Machine-learning estimates (not calculations).

[ML-r2SCAN meta-GGA] a-SiO₂ covered by largely disordered Ni₃Hf (remark: a learned potential made the glass; this method failed a lab check): EWF = 3.89 eV
[ML-HSE06 hybrid DFT] mercury magnesium oxide (Hg₂MgO₃) in Cmc2₁, (100) surface, from the bulk band edges: valence band maximum below the vacuum level = 6.54 eV
[ML-r2SCAN meta-GGA] bismuth indium oxide (BiInO₃) in Cm: clamped-ion permittivity ε∞ computed with the r2SCAN functional = 5.15
[ML-r2SCAN meta-GGA] CdTiO3 in Pnma, neutral O vacancy, O-rich: defect formation energy = 4.43 eV
[ML-r2SCAN+rVV10] silver indium phosphide (Ag₃In₂P₃) in P3: E_form = -0.07 eV/atom
[ML-r2SCAN meta-GGA] amorphous 39SiO₂–34PbO–27TiO₂ (mol%) (remark: a learned potential made the glass): static dielectric constant ε0 = 14.2
[ML-DFT (PBEsol)] (101̄2) La₈Ga₄AgSbPd₄ surface in P3m1: surface energy γ = 0.97 J m-2
[ML-r2SCAN meta-GGA] lithium tantalum niobium oxide (Li₅Ta₃Nb₂O₁₅) in R3̄, (112̄0) surface, from the bulk band edges: valence band maximum below the vacuum level = 7.70 eV
[ML-r2SCAN+rVV10] amorphous Si82La11Ti7 oxide (remark: a learned potential made the glass): density = 2.80 g/cm^3
[ML-r2SCAN meta-GGA] Si(AsO4)F in Pnma: E_form = -2.13 eV/atom
[ML-r2SCAN with HSE06's shift] amorphous 81SiO₂–10.1B₂O₃–8.9P₂O₅ (mol%) (remark: a learned potential made the glass; this method failed a lab check): estimated optical band gap (Tauc) = 7.97 eV
[ML-HSE06 hybrid DFT] potassium sodium silver nitride (K₃NaAg₂N₂) in Pm: estimated energy gap = 1.37 eV